Machine-learning estimates, not calculations

ML-predicted HSE06 gives the K_i defect immediately neighbouring P occupying one C site in diamond a reaction energy gain for P_C(0) + K_i(+1) + 2 e⁻ → P_C–K_i(-1) of 1.41 eV. surrogate HSE06 gives Li substituting for Hf and F substituting for O side by side in monoclinic HfO2 a binding energy (positive if they attract) (Fermi level at mid-gap) of 1.43 eV. surrogate HSE06 gives a complex of one Ca atom in place of a host Al atom and a single Cr interstitial at nearest-neighbour separation in α-Al2O3 a neutral-state association energy of 5.09 eV. estimated HSE06 gives a complex of Ti on the Si sublattice and Na at a site normally held by C at nearest-neighbour separation in 4H-SiC a binding energy (positive if they attract) (between neutral defects) of 1.28 eV. surrogate HSE06 predicts that one Mn atom in an interstitial position as a nearest neighbour of a single C atom replacing Zr in monoclinic ZrO2 has a binding energy (Fermi level at the host's own trapped hole's level) of 0.92 eV. estimated HSE06 gives the C interstitial adjacent to B occupying one Al site in wurtzite AlN a neutral binding energy of 1.86 eV. estimated HSE06 gives one Cu atom in an interstitial position and Hf occupying one Ga site side by side in wurtzite GaN an equilibrium binding energy at mid-gap of -0.22 eV.